# Neural-network predictions for materials that may not exist (not calculations)

Compound  Space group  Case  Theory  Remark  Formation energy for E$_{F}$ in the middle of the band gap [eV]
Cu2CdSnTe4  I-42m  Cr on Sn's site, in the growth that favours it most  ML-r²SCAN+rVV10 with HSE06 band edges  further charges may be stable  1.11
Li$_{2}$BeSnSe$_{4}$  I$\bar{4}$2m  Na atom occupying a Be lattice site, Δμ at the growth limit of lowest defect ΔH$_{f}$  ML-r²SCAN+rVV10 with HSE06 band edges  further charges may be stable  1.23